Please note that all values here are machine-learned estimates of the indicated method's results, not actual calculations or measurements. Some random noise has been added.

What does ML-HSE06 give for the attachment energy (one extra neutral interstitial joining a neutral cluster, positive if bound) of a vacancy whose nearest neighbours include three Sb in Ge with an extra O atom between lattice sites attached? 1.2 eV.
The table lists the ML-HSE06 pair dissociation energy (energy needed to split the neutral pair into isolated neutral defects) for a single O atom replacing F as a nearest neighbour of the Ca vacancy in CaF2 (Fm-3m) as 0.25 eV.
Using ML-r2SCAN, we find that the segregation energy per atom (most stable interface position minus a position inside the semiconductor) for one Bi atom in place of a host Si atom at the interface between Sc and SiGe(001) (remark: an idealized interface) is about -0.7 eV.
Modelling the Cl interstitial trapped by a vacancy decorated with four N on adjacent substitutional sites in Ge (remark: all defects neutral) with ML-HSE06, one finds that the incremental interstitial binding energy is 2.94 eV.
Checked the ML-HSE06 binding energy (neutral pair relative to its separate neutral parts, positive if bound) for germanium with substitutional Sb on the Ge site sitting right next to B at a site normally held by Ge and got 1.16 eV.
Here the dopant segregation energy (positive if the dopant prefers the semiconductor interior to every interface site) for substitutional P on the Si site at the boundary between Si(001) and a film of Pb (remark: an idealized interface) is given by ML-r2SCAN as about -1.3 eV.
ML-r2SCAN | an extra Cu atom between lattice sites at the interface between amorphous Y0.9Hf0.1O1.55 and SiGe3(001) (remark: an idealized interface; a learned potential made the glass) | dopant segregation energy | -1.0 eV
We consider a single Ag interstitial at the plane of contact between Er (hcp) and Si(001) (remark: an idealized interface), for which the ML-r2SCAN energy of segregation (dopant at the optimal interface site minus dopant in the semiconductor) is -3.3 eV.
The ML-HSE06 value of the defect binding energy (pair and separate parts all uncharged, positive means bound) for the nearest-neighbour pair of the C_i defect and one In atom in place of a host Hf atom in HfO2 (P21/c) is 1.85 eV.
ML-r2SCAN+rVV10 puts the work of separation after relaxation for the Pd(001)/delafossite-type PtCoO2(01-12) boundary decorated with Cl at 5.8 atoms per nm² (remark: this method has passed no lab check, and failed one on pairs that react) at 0.9 J/m2.
The total binding energy (fully separated minus clustered, neutral charge states throughout) that ML-HSE06 assigns to the vacancy-dopant cluster B3SnV in silicon is 2.9 eV.
For the interface between Sn(100) and polar orthorhombic hafnia-type ZrO2(210) containing an amount of S equivalent to 0.92 ML (remark: not checked against measurements), the ML-r2SCAN film-substrate work of separation (including relaxation, with the impurity remaining on the surface where it is more stable) is 0.6 J/m².
Method: ML-HSE06; property: neutral-pair binding energy (positive when the pair is more stable than its separate neutral parts); structure: the first-neighbour pair formed by a single Fe atom replacing Si and Nb occupying one Si site in Si (Fd-3m); value: 2.5 eV.
Turning to a complex of interstitial Ag and the V_O defect at nearest-neighbour separation in hexagonal La2O3, the ML-HSE06 complex binding energy (sum of the two neutral formation energies minus that of the neutral pair) amounts to 3.2 eV.
Method: ML-HSE06; property: binding energy; structure: Pt at a site normally held by Ge and substitutional Ag on the Si site on neighbouring sites in SiGe (remark: all defects neutral); value: 0.6 eV.
The ML-r2SCAN prediction for the relaxed separation work (lower of the values for leaving the impurity on the film or on the substrate) of Al-ended 211 MAX-type V2AlC(0001) coated with In(101), with C at 10.8 atoms per nm² at the boundary (remark: not checked against measurements) is 0.3 J/m2.
